Crystal; Space group; Theory; Reflectance at the dip [%]
Fe1 Hf6 In2 Ni1; C2/m; ML-r²SCAN; 47.4